Estimated by a model fitted to DFT

estimated HSE predicts that a nearest-neighbor Mg_Al–Fe_i pair in theta-Al2O3 has a binding energy ((Mg_Al–Fe_i)^{2+} from Mg_Al^{-} + Fe_i^{3+}, > 0 is attractive) of 2.1 eV. ML-predicted HSE gives a nearest-neighbor Na_La–Si_O pair in rhombohedral perovskite AlLaO3 (remark: shallow levels aren't counted) a charge-state transition level (2−/3−) referenced to the VBM of 3.74 eV. estimated HSE predicts that Ca on Sn's site next to Mg on Sn's site in rutile SnO2 (space group P42/mnm) has a binding energy ((Ca_Sn–Mg_Sn)^{4-} from Ca_Sn^{2-} + Mg_Sn^{2-}, > 0 is attractive) of -1.62 eV. ML-estimated HSE gives a nearest-neighbor Sn_Si–Fe_i pair in Si-I a binding energy ((Sn_Si–Fe_i)^{0} from Sn_Si^{0} + Fe_i^{0}, > 0 is attractive) of -0.01 eV. ML-predicted HSE predicts that a nearest-neighbor Sb_Zn–Zn_Ga pair in ZnGaInO4 (space group No. 10) (alloy in an ordered configuration) has a binding energy ((Sb_Zn–Zn_Ga)^{0} from Sb_Zn^{+} + Zn_Ga^{-}, > 0 is attractive) of 0.49 eV. ML-predicted HSE predicts that As on Hf's site next to In on Hf's site in monoclinic HfO2 (space group P21/c) has a binding energy ((As_Hf–In_Hf)^{0} from As_Hf^{+} + In_Hf^{-}, > 0 is attractive) of 0.43 eV. estimated HSE predicts that a nearest-neighbor Zn_W–Cr_i pair in tungstenite (WS2) (space group No. 194) has a binding energy ((Zn_W–Cr_i)^{0} from Zn_W^{2-} + Cr_i^{2+}, > 0 is attractive) of 2.48 eV. surrogate HSE gives diffusion of the Mo_Si-V_Si complex in SiC (space group No. 186) (4H, 1+ charge state) a migration barrier of 5.66 eV. estimated HSE gives a nearest-neighbor As_Si–Cd_Si pair in α-quartz SiO2 (remark: shallow levels aren't counted) a charge-state transition level (+/0) referenced to the VBM of 0.89 eV. ML-HSE gives Br on O's site next to Nb on Sc's site in cubic Sc2O3 (space group Ia-3) (remark: shallow levels aren't counted) a charge-state transition level (+/0) referenced to the VBM of 4.89 eV. surrogate HSE gives Sn on Ti's site next to interstitial Cr in rutile TiO2 (space group P42/mnm) a binding energy ((Sn_Ti–Cr_i)^{4+} from Sn_Ti^{0} + Cr_i^{3+} + h⁺, > 0 is attractive) of -0.06 eV. estimated HSE gives a Se substitutional on S neighboring vanadium at an interstitial site in 2H-MoS2 (space group No. 194) (remark: shallow levels aren't counted) a charge-state transition level (+/0) under the CBM of 0.21 eV. ML-estimated HSE predicts that a nearest-neighbor Be_Ga–I_Sb pair in zinc-blende GaSb (space group No. 216) has a binding energy ((Be_Ga–I_Sb)^{+} from Be_Ga^{-} + I_Sb^{2+}, > 0 is attractive) of 0.62 eV. ML-predicted HSE predicts that Ge_i migration in SnO (space group No. 129) (tetragonal, 2+ charge state) has a migration barrier of 0.97 eV. estimated HSE predicts that a nearest-neighbor Nb_B–W_B pair in hexagonal BN (remark: shallow levels aren't counted) has a charge-state transition level (+/0) referenced to the VBM of 3.49 eV. ML-predicted HSE gives a nearest-neighbor Cl_O–Co_i pair in monoclinic ZrO2 (space group No. 14) a binding energy ((Cl_O–Co_i)^{+} from Cl_O^{+} + Co_i^{0}, > 0 is attractive) of 0.21 eV. ML-estimated HSE predicts that As on B's site next to Te on As's site in cubic BAs (space group F-43m) has a binding energy (n-type limit, E_F = E_c, > 0 is attractive) of 0.39 eV. ML-predicted HSE gives a nearest-neighbor C_O–Si_Ge pair in alpha-quartz GeO2 a binding energy (neutral defects, > 0 is attractive) of -0.4 eV. surrogate r²SCAN predicts that diffusion of the P_Ga-V_Ga complex in GaAs (space group No. 216) (zinc-blende, 1- charge state) has a migration barrier of 2.72 eV. ML-predicted HSE gives a nearest-neighbor C_i–O_i pair in diamond-cubic Ge a binding energy ((C_i–O_i)^{0} from C_i^{0} + O_i^{0}, > 0 is attractive) of 1.26 eV. ML-HSE predicts that a nearest-neighbor Bi_Ge–Fe_Si pair in zinc-blende SiGe (alloy in an ordered configuration) has a binding energy ((Bi_Ge–Fe_Si)^{0} from Bi_Ge^{+} + Fe_Si^{0} + e⁻, > 0 is attractive) of 0.37 eV. estimated HSE predicts that a nearest-neighbor In_Ga–Nb_Ga pair in wurtzite GaN has a binding energy (p-type limit, E_F = E_v, > 0 is attractive) of 0.09 eV. estimated HSE gives Mn_i migration in Si2N2O (space group No. 36) (orthorhombic, 3+ charge state) a migration barrier of 0.61 eV. ML-HSE predicts that N migration by the vacancy mechanism in CdTe (space group F-43m) (zinc-blende, on Te's site, paired with a vacancy of Te, charge -1) has a migration barrier of 1.93 eV.